Estimated by a model fitted to DFT

ML-estimated r2SCAN predicts that Y_Zn + V_Zn complex carrying total charge -1 in ZnSe (space group F-43m) (zinc-blende) has a migration energy of 1.66 eV.
ML-estimated r2SCAN gives migration of interstitial palladium in HfO2 (space group Pca21) (polar orthorhombic, charge +4) an energy barrier for diffusion (excluding formation) of 2.87 eV.